A fitted model's guesses for possibly hypothetical materials (not first-principles results)

ZnCdSe (Zn content 25%)/GaAsSb (Sb content 37.5%) heterojunction, pseudomorphic on InP(001) | ML-HSE06 + spin-orbit coupling (remark: this method failed a lab check) | electron barrier from the first layer into the second: 0.3 eV
InGaAs (In content 93.75%)/AlSb heterojunction, pseudomorphic on GaSb(110) | ML-HSE06 + spin-orbit coupling (remark: this method failed a lab check) | electron barrier from the first layer into the second: 1.4 eV
In0.375Al0.5625Ga0.0625As/ZnSSe (Se content 87.5%) heterojunction, pseudomorphic on MgS0.125Te0.875(001) | ML-HSE06 + spin-orbit coupling (remark: this method failed a lab check) | electron barrier from the first layer into the second: -0.1 eV
In0.125Ga0.875Sb/GaSb on InP0.8125Sb0.1875(001) | ML-HSE06 + spin-orbit coupling (remark: this method failed a lab check) | electron barrier from the first layer into the second: 0.1 eV
InAlAs (In content 87.5%)/In0.125Al0.5625Ga0.3125As0.5Sb0.5 heterojunction, pseudomorphic on GaP0.125Sb0.875(110) | ML-HSE06 + spin-orbit coupling (remark: this method failed a lab check) | electron barrier from the first layer into the second: 0.8 eV
InGaAs (In content 75%)/MgSeTe (Te content 6.25%) heterojunction, pseudomorphic on InP(001) | ML-HSE06 + spin-orbit coupling (remark: this method failed a lab check) | electron barrier from the first layer into the second: 1.2 eV
HgZnS (Hg content 56.25%)/InAlAs (In content 50%) heterojunction, pseudomorphic on Ge(110) | ML-HSE06 + spin-orbit coupling (remark: this method failed a lab check) | electron barrier from the first layer into the second: 0.9 eV
In0.4375Ga0.5625As0.4375Sb0.5625/AlGaSb (Al content 75%) heterojunction, pseudomorphic on GaSb(001) | ML-HSE06 + spin-orbit coupling (remark: this method failed a lab check) | electron barrier from the first layer into the second: 1.0 eV
GaAsP (P content 31.25%)/Si0.1875Ge0.6875Sn0.125 heterojunction, pseudomorphic on Ge(110) | ML-HSE06 + spin-orbit coupling (remark: this method failed a lab check) | electron barrier from the first layer into the second: -0.2 eV
InAlP (In content 25%)/AlAsP (P content 81.25%) heterojunction, pseudomorphic on GaAs(001) | ML-HSE06 + spin-orbit coupling (remark: this method failed a lab check) | electron barrier from the first layer into the second: -0.2 eV
In0.75Ga0.25As0.25Sb0.75/InGaAs (In content 56.25%) heterojunction, pseudomorphic on AlAs0.4375Sb0.5625(001) | ML-HSE06 + spin-orbit coupling (remark: this method failed a lab check) | electron barrier from the first layer into the second: -0.4 eV
SiGe (Ge content 43.75%)/GeSn (Sn content 6.25%) heterojunction, pseudomorphic on Si0.25Ge0.75(001) | ML-HSE06 + spin-orbit coupling (remark: this method failed a lab check) | electron barrier from the first layer into the second: 0.3 eV
In0.6875Ga0.3125As/Al0.875Ga0.125As0.8125Sb0.1875 on InP(001) | ML-HSE06 + spin-orbit coupling (remark: this method failed a lab check) | electron barrier from the first layer into the second: 0.8 eV
InGaAs (In content 12.5%)/AlAsSb (Sb content 12.5%) heterojunction, pseudomorphic on GaAs(001) | ML-HSE06 + spin-orbit coupling (remark: this method failed a lab check) | electron barrier from the first layer into the second: 0.2 eV
InSb/InAsP (P content 62.5%) heterojunction, pseudomorphic on GaAs(001) | ML-HSE06 + spin-orbit coupling (remark: this method failed a lab check) | electron barrier from the first layer into the second: 0.1 eV
GaAsP (P content 6.25%)/AlAsP (P content 18.75%) heterojunction, pseudomorphic on GaAs0.5P0.5(001) | ML-HSE06 + spin-orbit coupling (remark: this method failed a lab check) | electron barrier from the first layer into the second: -0.3 eV
SiGe (Ge content 25%)/ZnMgSe (Zn content 75%) heterojunction, pseudomorphic on GaAs(110) | ML-HSE06 + spin-orbit coupling (remark: this method failed a lab check) | electron barrier from the first layer into the second: 0.3 eV
In0.375Ga0.625As0.125Sb0.875/InAlAs (In content 75%) heterojunction, pseudomorphic on GaSb(001) | ML-HSE06 + spin-orbit coupling (remark: this method failed a lab check) | electron barrier from the first layer into the second: -0.3 eV
InP/In0.875Ga0.125As0.5P0.5 heterojunction, pseudomorphic on In0.8125Al0.1875P(001) | ML-HSE06 + spin-orbit coupling (remark: this method failed a lab check) | electron barrier from the first layer into the second: -0.2 eV
MgSTe (Te content 18.75%)/InAlAs (In content 31.25%) heterojunction, pseudomorphic on GaAs(001) | ML-HSE06 + spin-orbit coupling (remark: this method failed a lab check) | electron barrier from the first layer into the second: -0.1 eV
MgTe/CdMgTe (Cd content 12.5%) heterojunction, pseudomorphic on Zn0.25Cd0.75Se(001) | ML-HSE06 + spin-orbit coupling (remark: this method failed a lab check) | electron barrier from the first layer into the second: -0.1 eV
AlGaN (Al content 31.25%)/MgZnO (Mg content 37.5%) heterojunction, pseudomorphic on ZnO(0001) | ML-HSE06 + spin-orbit coupling (remark: this method failed a lab check) | electron barrier from the first layer into the second: -0.2 eV
In0.375Ga0.625As0.5Sb0.5/In0.0625Al0.625Ga0.3125Sb heterojunction, pseudomorphic on InAs(001) | ML-HSE06 + spin-orbit coupling (remark: this method failed a lab check) | electron barrier from the first layer into the second: 1.0 eV
GaSb/GaAsSb (Sb content 68.75%) heterojunction, pseudomorphic on ZnTe(001) | ML-HSE06 + spin-orbit coupling (remark: this method failed a lab check) | electron barrier from the first layer into the second: -0.3 eV